Estimates from a network trained on simulations

NaSrMnF6 in C2/c, at 300 K by ML-r2SCAN meta-GGA → constant-volume heat capacity 2.47 MJ/(m³ K)
C20H32O2Si4 in Pca2_1, at 300 K by ML-r2SCAN meta-GGA → constant-volume heat capacity 1.72 MJ/(m³ K)
Cs2CdTeSe in Pmc21, at 300 K by ML-r²SCAN+rVV10 → constant-volume heat capacity 1.01 MJ/(m³ K)
Ca8Fe2Ru2O13 in P-1, at 300 K by ML-r²SCAN+U → constant-volume heat capacity 2.68 MJ/(m³ K)
Li6TaNbS8 in P-4m2, at 300 K by ML-r2SCAN meta-GGA → constant-volume heat capacity 1.48 MJ/(m³ K)
Sn2ZrS6 in C2/m, at 300 K by ML-r²SCAN+rVV10 → constant-volume heat capacity 1.62 MJ/(m³ K)
Th2O(AsO4)2 in Cmce, at 300 K by ML-r2SCAN meta-GGA → constant-volume heat capacity 1.85 MJ/(m³ K)
BaNb2OsO9 in I4/mcm, at 300 K by ML-r2SCAN meta-GGA → constant-volume heat capacity 2.27 MJ/(m³ K)
TeSe2N4O2 in P1, at 300 K by ML-r²SCAN+rVV10 → constant-volume heat capacity 1.75 MJ/(m³ K)
GaDyO3 in Pna2_1, at 300 K by ML-r2SCAN meta-GGA → constant-volume heat capacity 2.76 MJ/(m³ K)
MgAl2SiO6 in R3, at 300 K by ML-r²SCAN+U → constant-volume heat capacity 3.09 MJ/(m³ K)
Mg5Ga6O14 in Cmc21, at 300 K by ML-r2SCAN meta-GGA → constant-volume heat capacity 2.84 MJ/(m³ K)